Approximate values from a learned model for possibly hypothetical materials (not simulated directly):

compound	symmetry	functional	result
Sr₃Rh₄Ti₄ intermetallic	I4̄3m	ML-r²SCAN	colour CIELAB (L*) 74.5
Ti2VB4	Immm	ML-r²SCAN	magnon bandwidth 212 meV